Bi<sub>0.94</sub>Sb<sub>0.06</sub>TeBr | ML-estimated band gap | 0.59 electronvolts

KAl0.67Te1.33O6 | ML-estimated band gap | 2.99 electronvolts